Estimates, from a fitted model

Columns: ML-estimated lattice constant c [Å]; ML-estimated formation enthalpy [eV/atom]; ML-estimated bulk modulus B [GPa]; ML-estimated characteristic Debye temperature [K]; ML-estimated atomic volume Ω [Å³]
Cu$_{0.61}$Ga$_{0.625}$Ge$_{0.385}$S$_{1.9}$C$_{0.1}$ (space group I-42d, #122) | 10.6 -0.61 70 340 19.34
TbSi7Rh3 (space group R-3c) | 11.2 -0.67 169 490 15.09
CuBiSe2Br (space group I4/mmm) | 17.8 -0.42 34.7 160 25.2
Al$_{10}$FeB$_{8}$Ni$_{18}$ (space group P4/mbm, #127) | 4.41 -0.46 201 510 10.38
SrCoGa$_{3}$Sn (space group I4/mmm, #139) | 6.0 -0.42 70 280 20.1
Gd2SnAu2 (space group P42/mnm) | 5.5 -0.8 88 200 23.4
YbSiBi (space group P6$_{3}$/mmc, #194) | 8.8 -0.59 56 190 25.7
Ta6DyPb6 (space group P6/mmm) | 9.3 -0.04 118 240 21.9
AgBS2 (space group I-42d) | 8.7 -0.36 92 300 16.20
Ba$_{2}$SrSO$_{6}$ (space group R-3, #148) | 14.1 -2.8 93 350 15.10
MnHg(SCGe)$_{4}$ (space group I-4, #82) | 9.0 0.03 36.2 240 19.55
Y$_{0.25}$Ho$_{0.75}$ (space group P6$_{3}$/mmc, #194) | 7.7 -0.09 40.2 190 31.5
CeBe$_{2}$Si$_{2}$ (space group I4/mmm, #139) | 8.6 -0.50 101 480 15.75
F$_{10}$Lu$_{3}$Na (space group P6$_{3}$mc, #186) | 11.1 -4.2 89 350 12.52
Ti$_{0.08}$Sc$_{0.92}$ (space group P6$_{3}$/mmc, #194) | 5.9 -0.12 57 340 24.2
Al3.6Ga0.4Pt (space group P3c1) | 11.0 -0.56 123 390 16.43